Estimates, from a fitted model

For each compound: ML-estimated volume per atom [Å³/atom]; ML-estimated highest phonon frequency [meV]
BaH15C18I4O4 = 14.02, 431
Hg2H2S2O9 = 12.15, 277
LaMg2PN4 = 12.51, 123
LaSiFeO5 = 12.24, 125
Rb0.05Cs1.95TeCl6 = 31.6, 36.3
Cs3PrMo3O12 = 19.92, 116
Cs5Hf6KSe27 = 30.5, 35.3
BaSr3S2O9 = 14.59, 135
Sr6Ca2Mg3Bi6Te20 = 33.3, 25.6
NaCa4(GaAs2)3 = 23.4, 36.9
tetragonal BaMg2P2O8 (I41/acd, tetragonal) = 12.47, 145
Rb3Ta2AsSe11 = 29.1, 39.7
RbLiSmSI3 = 35.5, 36.0
ErLiO3 = 10.82, 92.5
Ge8H10CuO12 = 12.46, 301
Gd3S2Se2 = 23.6, 34.5